In place of calculations or measurements, all entries below give a machine-learned model's estimate of what the named method would yield. Some random noise has been added.

Going by estimated r2SCAN+rVV10, the relaxed separation work for lithium niobate-type LiNbO3(11-20) covered first with 8.6e14 O atoms per square centimetre and then with Au(111) (remark: this method failed a lab check: a work of adhesion's change between two substrates) should be about 1.1 J/m2.
The estimated r2SCAN result for the relaxed work of separation (cost per unit area of detaching the film, with the impurity on the more favourable face) of Hf(0001) deposited over O at a coverage of 1 ML on Hf-ended aluminium diboride-type HfB2(0001) (remark: not checked against measurements) is 2.4 J/m².
For Ni(111) on α-silicon nitride-type Si3N4(0001) with 1.9e14 S atoms per square centimetre trapped beneath the film (remark: not checked against measurements), the separation energy per unit area (after relaxation, impurity kept on the side that minimizes the energy) at the estimated r2SCAN level of theory is 1.3 J/m2.
If estimated r2SCAN+rVV10 is used for the Sn(100)/Fe2P-type Pd2Si(11-21) boundary decorated with 7.5e14 atoms/cm² of B (remark: this method has passed no lab check, and failed one on pairs that react), the resulting interfacial work of separation is 1.42 J/m2.
With estimated r2SCAN, the relaxed separation work for Zr(0001) on Hf-ended aluminium diboride-type HfB2(0001) with B impurities at 1.2e15 cm⁻² trapped beneath the film (remark: not checked against measurements) is about 5.3 J/m2.
System: Ir(111) bonded to MoB2(01-12) (rhombohedral MoB2 structure) with O at a dose of 9.3e14 cm^-2 in between (remark: not checked against measurements); functional: estimated r2SCAN; work of separation after relaxation: 0.8 J/m².
The work of separation (relaxed separated slabs minus the joined interface, per unit area, with the impurity on its preferred side) for TaN-ended tungsten carbide-type TaN(10-11) coated with K(110), with an amount of S equivalent to 1.33 ML at the boundary (remark: not checked against measurements), according to estimated r2SCAN, is 1.3 J/m2.
Modelling the In(101)-on-Sr-ended SrMoO3(001) (cubic perovskite structure) interface carrying H at a dose of 6.4e14 cm^-2 (remark: this method has passed no lab check, and failed one on pairs that react) with estimated r2SCAN+rVV10, one finds that the work of separation (relaxed separated slabs minus the joined interface, per unit area, with the impurity on its preferred side) is 1.0 J/m2.
In the case of the Fe(110)/Sn-ended 211 MAX-type Zr2SnC(0001) junction incorporating a sheet density of 5.1e14 N atoms per cm² (remark: this method has passed no lab check, and failed one on pairs that react), the relaxed work of separation (cost per unit area of detaching the film, with the impurity on the more favourable face) from estimated r2SCAN+rVV10 is about 2.8 J/m2.
